Rough figures, taken from calculations and perturbed at random

Q: What does approximate r2SCAN give for Cl_O with a neighbouring V_O [+3] in GeO2 (P42/mnm) (rutile) (remark: The guest and the vacancy have formal charges of one sign, so they may repel, and be kept together only by the definition)?
A: The migration barrier (in all three dimensions) is 2.18 eV.

Task: estimate the approximate r2SCAN result for the interstitial He atom in charge state 0 in BeO (P63mc) (wurtzite).
Answer: kinetic barrier to long-range diffusion (along [0 0 1]) 2.16 eV

Task: estimate the approximate HSE06 result for B on interstitial sites in charge state -1 in HfSiO4 (I41/amd) (zircon-type).
Answer: migration barrier (along [0 1 0]) 1.25 eV

Task: estimate the approximate r2SCAN result for Al on Hf moving with a neighbouring V_Hf with charge -5 in monoclinic HfO2 (remark: The guest and the vacancy have formal charges of one sign, so they may repel, and be kept together only by the definition).
Answer: migration enthalpy (along [0 0 1]) 2.03 eV

Q: What does approximate HSE06 give for As on Te moving with a neighbouring V_Te carrying total charge +1 in CdTe (zinc-blende)?
A: The energy barrier for diffusion (excluding formation) (in all three dimensions) is 2.09 eV.

Task: estimate the approximate r2SCAN result for Pt interstitial in the +2 charge state in SrTiO3 (I4/mcm) (tetragonal).
Answer: rate-limiting migration barrier (in all three dimensions) 3.4 eV

Task: estimate the approximate HSE06 result for interstitially diffusing B with charge +1 in ZnTe (zinc-blende).
Answer: migration barrier (in all three dimensions) 1.39 eV

Q: What does approximate r2SCAN give for vacancy-assisted Cu on Ta sites (with V_Ta) in rock-salt TaC?
A: The long-range migration barrier (in all three dimensions) is 4.34 eV.